Neural-network predictions for real and hypothetical materials.

Crystal, Symmetry, System, Functional, Remark, (+/0) thermodynamic transition level below the conduction band edge [eV]
MgO, Fm-3m, Pt on Mg's site, ML-hybrid DFT (HSE06), further charges may be stable, 3.69
SbAsO3, P21/c, Sn on Sb's site, ML-r²SCAN+rVV10 with HSE06 band edges, further charges may be stable, 3.39
BaAs2O6, "C2, monoclinic", Cl atom occupying an O lattice site, ML-r²SCAN with HSE06 band edges, further charges may be stable, 1.99
BaSrZn2O2Se2, "P3m1, trigonal", La atom occupying a Sr lattice site, ML-hybrid DFT (HSE06), further charges may be stable, 0.02
Cu2CdGeSe2S2, "Fmm2, orthorhombic", Mn atom occupying a Cd lattice site, ML-DD-RSH-CAM, further charges may be stable, 1.35
M-terbium tantalate, -, Au atom occupying an O lattice site, ML-r²SCAN with HSE06 band edges, further charges may be stable; 4f levels left out, 2.49
lithium hexathiohypodiphosphate, "P-3m1, trigonal", Cl atom occupying a S lattice site, ML-r²SCAN with HSE06 band edges, further charges may be stable, 1.90
CdS, Fm-3m, Cd on S's site, ML-hybrid DFT (HSE06), further charges may be stable, 0.01
germanium dioxide, "P3121, trigonal", P atom occupying a Ge lattice site, ML-hybrid DFT (HSE06), further charges may be stable, 0.34
Ag2ZnGeS4, "I-4, tetragonal", P atom occupying a Ge lattice site, ML-r²SCAN with HSE06 band edges, further charges may be stable, 0.27
AgInSe2, I-42d, Sn on In's site, ML-hybrid DFT (HSE06), further charges may be stable, 0.00
bismuth triiodide, "R-3, rhombohedral", Sn atom occupying a Bi lattice site, ML-hybrid DFT (HSE06), further charges may be stable, 1.92
LaZnAsO, "P4/nmm, tetragonal", Ge atom occupying an As lattice site, ML-hybrid DFT (HSE06), further charges may be stable, 1.19
HgIn4P4S, "R3m, rhombohedral", O atom occupying a P lattice site, ML-hybrid DFT (HSE06), further charges may be stable, 0.04
SrZnSe2, "Pmc21, orthorhombic", Sr-on-Zn antisite, ML-DD-RSH-CAM, further charges may be stable, 2.33
Cu2InBSe4, "I-42m, tetragonal", Sn atom occupying an In lattice site, ML-hybrid DFT (HSE06), further charges may be stable, 0.38
BaCu2O2, "I41/amd, tetragonal", Li at an interstitial site, ML-DD-RSH-CAM, further charges may be stable, 0.23
Ba3La2Sb4, "P41, tetragonal", interstitial Ba, ML-hybrid DFT (HSE06), further charges may be stable, 0.00
Ac2IrO6, P21/c, Ac vacancy, ML-r²SCAN with HSE06 band edges, further charges may be stable, 1.33
MgInSbTe, R3m, Si on Sb's site, ML-r²SCAN+rVV10 with HSE06 band edges, further charges may be stable, 1.31
lanthanum dititanate, "C2/m, monoclinic", Li at an interstitial site, ML-r²SCAN with HSE06 band edges, further charges may be stable, 0.89
Ca3VN3, "Cmcm, orthorhombic", H at an interstitial site, ML-r²SCAN with HSE06 band edges, further charges may be stable, 0.92
SrGaF5, "P212121, orthorhombic", interstitial F, ML-hybrid DFT (HSE06), further charges may be stable, 6.98
GaS, P-6m2, Cl on S's site, ML-hybrid DFT (HSE06), further charges may be stable, 0.73